Rough figures, taken from calculations and perturbed at random

Calculations on a carbon atom occupying an oxygen lattice site next to a lanthanum atom occupying a hafnium lattice site in monoclinic HfO2 in P2_1/c, #14 with approximate HSE yield a pair binding energy ((C_{O}–La_{Hf})²⁺ from C_{O}³⁺ + La_{Hf}⁻, energy cost of separating the pair) of 1.36 eV.